Machine-learning estimates, not calculations

Q: What does surrogate HSE06 give for substitutional Re on the Ga sublattice next to substitutional Sn on the Ga sublattice in wurtzite GaN (space group P63mc) (remark: shallow levels aren't counted)?
A: The E(+3/+2) − E_VBM is 1.17 eV.

Q: What does estimated r2SCAN give for C migration by the interstitial mechanism in Cu2O (space group Pn-3m) (cuprite, charge +2)?
A: The rate-limiting migration barrier is 0.99 eV.

Task: estimate the surrogate HSE06 result for a nickel atom at an interstitial site beside an iron atom occupying a lanthanum site in hexagonal La2O3.
Answer: binding energy (positive if they attract) (between neutral defects) 1.23 eV

Task: estimate the ML-estimated HSE06 result for a manganese atom at an interstitial site beside lithium at a lanthanum site in rhombohedral perovskite LaAlO3 (remark: shallow levels aren't counted).
Answer: energy of the -1/-2 transition above the valence band top 4.23 eV

Task: estimate the estimated HSE06 result for Ti on Sn's site next to Zn on Sn's site in tetragonal SnO.
Answer: binding energy of the -2 complex 0.03 eV

Task: estimate the ML-HSE06 result for the Mn_Hf-Si_Hf pair in baddeleyite-type HfO2 (remark: shallow levels aren't counted).
Answer: transition level above valence band (-1/-2) 2.79 eV

Q: What does surrogate HSE06 give for the 1NN complex of the K_Al substitutional defect with the C_Al substitutional defect in α-Al2O3 (remark: shallow levels aren't counted)?
A: The E_C − ε(-5/-7) is 0.47 eV.

Q: What does ML-predicted HSE06 give for Mo at a Ga site next to a Cu interstitial in β-Ga2O3 (remark: shallow levels aren't counted)?
A: The +4/+3 transition level relative to the CBM (downward) is 2.84 eV.

Task: estimate the ML-predicted r2SCAN result for Sr on the Zn site paired with a Zn vacancy carrying total charge -2 in ZnS (space group F-43m) (zinc-blende).
Answer: kinetic barrier to long-range diffusion 1.73 eV

Task: estimate the estimated r2SCAN result for mobile interstitial Co in charge state +1 in monoclinic ZrO2.
Answer: migration enthalpy 2.81 eV

Task: estimate the estimated r2SCAN result for vacancy-mediated iron diffusion in ZnSe (space group F-43m) (zinc-blende, on Zn's site, paired with a vacancy of Zn, charge -1).
Answer: migration barrier 1.37 eV

Task: estimate the ML-HSE06 result for Y on the Si sublattice paired with the Cu_i defect at nearest-neighbour distance in α-quartz SiO2.
Answer: reaction energy gain for Y_Si(0) + Cu_i(+1) → Y_Si–Cu_i(+1) 2.34 eV

Task: estimate the ML-predicted HSE06 result for a complex of Mo substituting for Al and substitutional Se on the N site at nearest-neighbour separation in w-AlN.
Answer: charge-conserving binding energy for Mo_Al(0) + Se_N(+1) → Mo_Al–Se_N(+1) 0.65 eV

Task: estimate the ML-predicted HSE06 result for the As_Si-Li_i complex in beta-Si3N4.
Answer: binding energy of the pair in charge state +2 -0.63 eV

Task: estimate the ML-HSE06 result for a nearest-neighbor pair of substitutional Zr on the Si sublattice and a Pt_Si substitution in SiGe, ordered as zinc blende (the real alloy is random) (remark: shallow levels aren't counted).
Answer: location of ε(-1/-2) above the valence band edge 1.07 eV

Task: estimate the ML-predicted HSE06 result for the 1NN complex of one Ca atom in place of a host Ti atom with the Mg_Ti substitutional defect in anatase TiO2.
Answer: binding energy with the Fermi level at mid-gap -0.43 eV

Task: estimate the ML-estimated r2SCAN result for Cd substituting C and migrating via a C vacancy in TaC (rock-salt).
Answer: migration enthalpy 4.34 eV

Q: What does surrogate HSE06 give for Cr on Si's site next to Ge on Si's site in 4H-SiC (space group P63mc)?
A: The energy gain upon Cr_Si(0) + Ge_Si(0) → Cr_Si–Ge_Si(0) is -0.03 eV.

Q: What does surrogate HSE06 give for Y(Sc) diffusing via V(Sc), q = -3 in Sc2O3 (bixbyite)?
A: The migration energy is 2.82 eV.

Task: estimate the ML-predicted HSE06 result for the Mg_C substitutional defect and the N_i defect side by side in diamond (remark: shallow levels aren't counted).
Answer: transition level above valence band (+1/0) 1.66 eV

Task: estimate the estimated HSE06 result for an extra, interstitial nickel atom beside phosphorus at a silicon site in diamond cubic Si (space group Fd-3m).
Answer: binding energy with pair and constituents neutral -0.07 eV

Q: What does ML-estimated r2SCAN give for the Pt_Au–V_Au complex in Au (fcc)?
A: The migration energy is 1.09 eV.

Task: estimate the surrogate HSE06 result for a complex of K replacing an Y atom and a S atom occupying an O site in bixbyite Y2O3.
Answer: complex binding energy for total charge -2 0.44 eV

Task: estimate the estimated HSE06 result for a complex of a Ge_Zn substitution and interstitial H in wurtzite ZnO (space group P63mc) (remark: shallow levels aren't counted).
Answer: transition level above valence band (+3/+1) 1.65 eV

Q: What does ML-HSE06 give for Ga on Ge's site next to Na on Ge's site in rutile GeO2 (remark: shallow levels aren't counted)?
A: The transition level below conduction band (-3/-4) is 1.39 eV.

Q: What does surrogate HSE06 give for the Nb_In substitutional defect immediately neighbouring C substituting for P in zinc-blende InP?
A: The binding energy, neutral complex from neutral partners is 1.47 eV.

Task: estimate the ML-predicted HSE06 result for Se on N's site next to Y on Si's site in Si2N2O (space group Cmc21) (remark: shallow levels aren't counted).
Answer: ε(0/-2) − E_V 5.61 eV

Task: estimate the ML-HSE06 result for a nearest-neighbor pair of Y substituting for In and S replacing an As atom in In0.5Ga0.5As, with In and Ga in alternate (001) planes (the real alloy is mostly random).
Answer: binding energy (positive if they attract) (between neutral defects) 0.2 eV

Q: What does ML-HSE06 give for K at an interstitial site and Ge substituting for Zr on neighbouring sites in Hf0.5Zr0.5O2 in hafnia's polar orthorhombic form, with Hf and Zr in alternate (001) planes?
A: The neutral-state association energy is 1.51 eV.

Q: What does estimated HSE06 give for Cu at a Be site paired with an Y_Be substitution in wurtzite BeO?
A: The binding energy (positive if they attract) (Cu_Be(-1) + Y_Be(+1) → Cu_Be–Y_Be(0)) is 0.86 eV.

Task: estimate the ML-estimated HSE06 result for Cu at an interstitial site and one Zn atom in place of a host Ti atom side by side in antiferrodistortive SrTiO3.
Answer: binding energy of the +1 complex 0.65 eV

Task: estimate the ML-HSE06 result for a complex of Nb at a Sn site and interstitial Fe in rutile SnO2 (remark: shallow levels aren't counted).
Answer: transition level above valence band (+3/+2) 1.61 eV